| compound | space group | theory | resistivity at 300 K [μΩ cm] |
|---|---|---|---|
| Zr5Ru4In | P4/mmm | ML-r²SCAN | 22.8 |
| Co3In3P4 | Pm | ML-PBEsol+SOC | 59 |
| Mn4 N3 Zn1 | P6₃/mmc | ML-r²SCAN | 79 |
| Ca1 Eu1 Pd5 Si3 Zn1 | P6/mmm | ML-PBEsol | 22.6 |
| Mg1 Si3 V1 Zn1 | P3̄1m | ML-r²SCAN | 43.5 |
| TmTcN2 | Pnma | ML-PBEsol | 78 |
| C2 Hf8 N3 | C2/m | ML-r²SCAN | 54 |
| Hf2 N4 V1 | P6₃/mmc | ML-PBEsol | 106 |
| Ag1 Co11 La3 Rh3 | P1 | ML-r²SCAN | 62 |
| Ag2AuZn6 | C2/m | ML-r²SCAN | 8.1 |
| Al3 Cu3 Hf2 Li3 Pt3 | P3̄m1 | ML-r²SCAN | 37.4 |
| TaMo2C2 | P-3m1 | ML-r²SCAN | 22.6 |
| LaPd2Si | Pnma | ML-r²SCAN | 114 |
| Cu3 Ge2 Sb5 | I4̄m2 | ML-r²SCAN | 34.3 |
| Fe2NiAl | F-43m | ML-r²SCAN | 6.9 |
| Ni3In2Zn | Ama2 | ML-r²SCAN | 10.1 |
| MnYGe2 | P4/mmm | ML-r²SCAN | 49 |
| Co1 Fe1 O12 | Amm2 | ML-r²SCAN | 84 |
| In2 Rh1 Sc1 | I4/mmm | ML-r²SCAN | 23.1 |
| Al2 Co1 Ho1 Ru3 Ta2 | P4/mmm | ML-r²SCAN | 29.6 |
| Pt3 V2 | R3̄ | ML-r²SCAN | 75 |
| C3 N1 Th4 | Pmmn | ML-r²SCAN | 57 |
| Bi1 Mn10 Sb7 Te2 | P4/mmm | ML-r²SCAN | 50 |
| HfZr4C5 | R-3m | ML-PBEsol | 15.6 |